ML estimates for materials that may not exist:

[ML-DFT-HSE06] HgSnSe in R3m, rhombohedral: predicted E_g = 0.61 eV
[ML-DFT-HSE06] SrTb2O4 in P21/m, monoclinic (remark: 4f levels left out): predicted E_g = 5.06 eV
[ML-DFT-HSE06] BaSr3In8Sn8 in Pmmm: predicted E_g = 0.00 eV
[ML-DFT-HSE06] Cu4Fe6O12Te in I-43m, cubic: predicted E_g = 2.45 eV
[ML-DFT-HSE06] Ba2AuP in Fm-3m, cubic: predicted E_g = 1.01 eV
[ML-DFT-HSE06] Rb2Cu3VF12 in C2/m, monoclinic: predicted E_g = 2.98 eV
[ML-DFT-HSE06] Ni8RhSe8 in Fm-3m, cubic: predicted E_g = 0.00 eV
[ML-G0W0 with spin-orbit coupling] Zn2Ga12HgTeP12S2 in P21/m, monoclinic: predicted E_g = 1.83 eV
[ML-G0W0 with spin-orbit coupling] Sr2InPaO6 in Fm-3m, cubic: predicted E_g = 5.92 eV
[ML-DFT-HSE06] SrP2O6 in C2/c: predicted E_g = 7.52 eV
[ML-DD-r2SCANH with spin-orbit coupling] Al2Cd4GaBSb4Te4 in P21/c: predicted E_g = 1.38 eV
[ML-DFT-HSE06] Cs3BaEu4Nb8O32 in Pmm2: predicted E_g = 0.05 eV
[ML-DFT-HSE06] Ca3Al4PN5 in P21/c, monoclinic: predicted E_g = 3.27 eV
[ML-DFT-HSE06] Hg8Zn7CrGa8Ag8 in P1, triclinic: predicted E_g = 0.00 eV
[ML-DFT-HSE06] SmBi3S6 in P21/m, monoclinic (remark: 4f levels left out): predicted E_g = 1.87 eV
[ML-DFT-HSE06] ZrZnSe3 in C2/m, monoclinic: predicted E_g = 1.11 eV
[ML-DFT-HSE06] Cu16Cd8ZrSn7Te32 in I-42m, tetragonal: predicted E_g = 0.81 eV
[ML-DFT-HSE06] C14O22Cl4N4 in P-1, triclinic: predicted E_g = 2.72 eV
[ML-DFT-HSE06] NaLi7B8O16 in Fdd2, orthorhombic: predicted E_g = 7.12 eV
[ML-DFT-HSE06] InSe2 in C2/m: predicted E_g = 0.90 eV
[ML-DFT-HSE06] Li9Ca2MgOF13 in P2/m, monoclinic: predicted E_g = 6.06 eV
[ML-DFT-HSE06] Tl2MgSnO6 in R3, rhombohedral: predicted E_g = 1.81 eV
[ML-DFT-HSE06] CuInAlO4 in Imma: predicted E_g = 3.21 eV
[ML-DFT-HSE06] Rb3Tl9I10Br2 in C2, monoclinic: predicted E_g = 3.09 eV